Surrogate-model predictions

[estimated HSE06] α-Al2O3 (R-3c), complex of a K_i interstitial and a N interstitial (remark: shallow levels aren't counted): thermodynamic charge transition level (+1/0) from the valence band = 3.11 eV
[ML-HSE06] C (Fd-3m), Be_i defect and one Cl atom in place of a host C atom side by side (remark: shallow levels aren't counted): energy of the 0/-1 transition above the valence band top = 3.64 eV